ML-r2SCAN+rVV10 gives a neutral I vacancy in TlLaGa4I8 (P21) (I-rich) a formation energy of 2.53 eV. ML-r2SCAN gives a neutral Zn vacancy in Ca₂RuZn₃ (R3̄m) (zinc chemical potential at its upper limit) a formation energy of 1.48 eV. ML-r2SCAN+U predicts that a neutral Pd vacancy in SnGePd₂Se₄ (R3m) (palladium chemical potential at its upper limit) has a formation energy of 1.20 eV. ML-r2SCAN gives a neutral vanadium vacancy in VSi₂ (P6₂22) (vanadium chemical potential at its upper limit) a formation energy of 3.35 eV. ML-r2SCAN predicts that a neutral vanadium vacancy in V₂ZrAl (Fm3̄m) (vanadium chemical potential at its upper limit) has a formation energy of 1.43 eV. ML-r2SCAN predicts that a neutral Se vacancy in CaMg3Se4 (P-3m1) (Se-rich) has a formation energy of 4.55 eV. ML-r2SCAN predicts that a neutral Mg vacancy in MgZnSn₂As₄ (I4̄) (magnesium chemical potential at its upper limit) has a formation energy of 3.38 eV. ML-r2SCAN gives a neutral N vacancy in LiHf₆N₄ (Cmcm) (nitrogen chemical potential at its upper limit) a formation energy of 3.67 eV. ML-r2SCAN gives a neutral O vacancy in FrBiO₂ (C2/c) (oxygen chemical potential at its upper limit) a formation energy of 3.18 eV. ML-r2SCAN+U gives a neutral Au vacancy in Mn₂Au₂O₅ (C2/m) (gold chemical potential at its upper limit) a formation energy of 0.82 eV. ML-r2SCAN+rVV10 gives a neutral S vacancy in As₂In₂S₅ (P3̄m1) (sulfur chemical potential at its upper limit) a formation energy of 0.94 eV. ML-r2SCAN gives a neutral Mg vacancy in MnMg₃ (Pmmn) (magnesium chemical potential at its upper limit) a formation energy of 1.01 eV. ML-r2SCAN+rVV10 predicts that a neutral Te vacancy in Tl₅BiTe₄ (C2/m) (tellurium chemical potential at its upper limit) has a formation energy of 1.72 eV. ML-r2SCAN predicts that a neutral N vacancy in MgAl₃GeN₅ (P2₁) (nitrogen chemical potential at its upper limit) has a formation energy of 4.61 eV. ML-r2SCAN gives a neutral W vacancy in CuNiPd2Pt6W2 (P21/m) (W-rich) a formation energy of 1.72 eV. ML-r2SCAN+U predicts that a neutral O vacancy in Ba₃MoO₆ (P1) (oxygen chemical potential at its upper limit) has a formation energy of 4.17 eV. ML-r2SCAN predicts that a neutral Cs vacancy in Cs₂SrCd₂ (I4/mmm) (cesium chemical potential at its upper limit) has a formation energy of 1.04 eV. ML-r2SCAN+rVV10 gives a neutral Cs vacancy in Cs₄As₂O₅ (Cm) (cesium chemical potential at its upper limit) a formation energy of 3.32 eV. ML-r2SCAN+rVV10 predicts that a neutral K vacancy in KSbSe₂ (R3̄m) (potassium chemical potential at its upper limit) has a formation energy of 2.75 eV. ML-r2SCAN gives a neutral N vacancy in Ti₄Nb₃C₂N₅ (R3̄m) (nitrogen chemical potential at its upper limit) a formation energy of 1.86 eV. ML-r2SCAN predicts that a neutral Ga vacancy in Sr2GaTiS5 (Cmc21) (Ga-rich) has a formation energy of 2.17 eV. ML-r2SCAN gives a neutral N vacancy in LaTi₂₃S₇N₉ (Cmcm) (nitrogen chemical potential at its upper limit) a formation energy of 3.66 eV. ML-r2SCAN gives a neutral S vacancy in Li6BiSb2S9 (P-1) (S-rich) a formation energy of 0.44 eV. ML-r2SCAN predicts that a neutral Al vacancy in Mg3AlN3 (P63/m) (Al-rich) has a formation energy of 7.41 eV.